Estimates for ideal, clean interfaces

orthorhombic NiSi(111) on cubic Li₂Se(110) by ML-r2SCAN+rVV10 (remark: this method failed a lab check: work of separation) => work of separation 1.3 J/m²
Pm-3m ScPt(110) on Fm-3m VN(100) by ML-r2SCAN+rVV10 => work of separation 2.1 J/m²
cubic LaRh₂(110) on monoclinic ZrSe₃(001) by ML-r2SCAN+rVV10 (remark: this method failed a lab check: work of separation) => work of separation 1.9 J/m²
tetragonal TaO₂(110) on tetragonal CaMoO₄(101) by ML-r2SCAN+rVV10 (remark: this method failed a lab check: work of separation) => work of separation 1 J/m²
orthorhombic V₂B₃(010) on zinc-blende AlSb(100) by ML-r2SCAN+rVV10 (remark: this method failed a lab check: work of separation) => work of separation 2.8 J/m²
Fm-3m Rh(100) on Pmmn Cu3Al(021) by ML-r2SCAN+rVV10 => work of separation 4.5 J/m²
CsCl-type ThTe(110) on hexagonal MgB₂(101̄1) by ML-r2SCAN+rVV10 => work of separation 1.8 J/m²
P4/mmm BaNb4O6(001) on I4/mmm In(101) by ML-r2SCAN+rVV10 => work of separation 0.8 J/m²
Zr(0001) in contact with diamond-type C(111) by ML-r2SCAN+rVV10 (remark: this method failed its lab check) => work of separation 3 J/m²
monoclinic AlNbO₄(201̄) on fergusonite NdNbO₄(010) by ML-r2SCAN+rVV10 => work of separation 0.9 J/m²
hexagonal Be(0001) on hexagonal MgB₂(101̄0) by ML-r2SCAN+rVV10 => work of separation 3.4 J/m²
orthorhombic Ru₅Si₃(100) on hexagonal Ru(101̄1) by ML-r2SCAN+rVV10 => work of separation 5.2 J/m²
C40 TaGe₂(0001) on cubic InAs(111)A by ML-r2SCAN+rVV10 (remark: this method failed a lab check: work of separation) => work of separation 1.5 J/m²
Sr(001) in contact with rutile-type SiO₂(100) by ML-r2SCAN+rVV10 (remark: this method failed a lab check: a work of adhesion's change between two substrates) => work of separation 0.9 J/m²
fcc Au(111) on hexagonal CdSe(112̄0) by ML-r2SCAN+rVV10 (remark: this method failed a lab check: work of separation) => work of separation 0.8 J/m²
tetragonal Hf₃Si₂(111) on tetragonal YSi₂(001) by ML-r2SCAN+rVV10 => work of separation 3.1 J/m²
B2 HoRh(100) on tetragonal Hf₅Te₄(110) by ML-r2SCAN+rVV10 => work of separation 2.4 J/m²
β-W(100) on orthorhombic Si₂N₂O(110) by ML-r2SCAN+rVV10 (remark: this method failed a lab check: work of separation) => work of separation 3.2 J/m²
trigonal SiTe₂(101̄0) on tetragonal WSi₂(110) by ML-r2SCAN+rVV10 => work of separation 1.7 J/m²
Im-3m Mo(110) on C2/m CoGe(001) by ML-r2SCAN+rVV10 => work of separation 4.3 J/m²
fcc Co(100) on tetragonal TeO₂(100) by ML-r2SCAN+rVV10 (remark: this method failed a lab check: work of separation) => work of separation 1.1 J/m²
hexagonal BeO(0001)B on cubic InSb(111)A by ML-r2SCAN+rVV10 => work of separation 0.7 J/m²
Pm-3m BaNbO3(110) on I41/amd YSi2(001) by ML-r2SCAN+rVV10 => work of separation 1.1 J/m²
Heusler Co₂MnGe(100) on TiO₂(100) (P4₂/mnm) by ML-r2SCAN+rVV10 (remark: this method failed a lab check: work of separation) => work of separation 1.4 J/m²
P63/mcm Hf5Si3(10-10) on I-42d CuGaS2(110) by ML-r2SCAN+rVV10 (remark: this method failed a lab check: work of separation) => work of separation 2.8 J/m²
Al₃Sc(111) in contact with LaPO₄(001) by ML-r2SCAN+rVV10 (remark: this method failed a lab check: a work of adhesion's change between two substrates) => work of separation 0.8 J/m²
cubic TiIr₃(111) on cubic HfN(100) by ML-r2SCAN+rVV10 => work of separation 3.6 J/m²
P63/mmc NiSb(10-10) on Fm-3m NaBr(100) by ML-r2SCAN+rVV10 (remark: this method failed a lab check: work of separation) => work of separation 0.2 J/m²
tetragonal HgCdTe₂(100) [zincblende (110)] on orthorhombic LaScO₃(100) by ML-r2SCAN+rVV10 => work of separation 0.5 J/m²
B2 TiTc(111) on hexagonal CdS(0001)A by ML-r2SCAN+rVV10 (remark: this method failed a lab check: work of separation) => work of separation 3 J/m²
P4/nmm SrHCl(001) on I-42m Cu2CdGeSe4(001) by ML-r2SCAN+rVV10 => work of separation 0.4 J/m²
hexagonal Mg(0001) on hexagonal CuAlO₂(101̄0) by ML-r2SCAN+rVV10 (remark: this method failed a lab check: work of separation) => work of separation 0.8 J/m²